Machine-learning estimates, not calculations

Task: estimate the ML-hybrid DFT (HSE06) result for the Ti–vacancy complex (TiBe–VO) in wurtzite beryllium oxide (remark: shallow levels aren't counted).
Answer: (+/2+) level relative to the valence band maximum 3.88 eV